Surrogate-model predictions for known or invented materials (not calculations)

LaAu₃B₄O₁₂ [Im3̄, #204]; ML-r²SCAN; ε_s 8.8
La₂Ag₃BiS₆ [C2/m, #12]; ML-r²SCAN; ε_s 37.1